Estimates, from a fitted model

Each compound, then its ML-estimated fundamental gap [eV]
In2H16C6Se5O2: 2.96
AgGeLiMgTe4: 0.89
ErS6Sc3: 1.86
potassium lithium mercury sulfide (KLiHgS2): 2.20
CeCl3O9: 4.70
FeAs1.95P0.05 (space group P2_1/c): 0.17
MnPTe3: 1.33
gallium copper sulfide (Ga1.99Cu0.01S2.99): 2.90
Tl2Bi3S7I: 1.20
Cd0.495Zn0.005In2.25Ag0.25Te4: 0.76
copper indium oxide (Cu1.1In0.9O): 1.15
CdNa2O4Si (space group Pmn2_1): 4.30
InAg1.75As5.75S10.98O0.02: 1.79
Cs2FeGe3S8: 2.35
Cd2.4Co0.6PSe4Br: 1.93
Te0.9S0.1: 0.54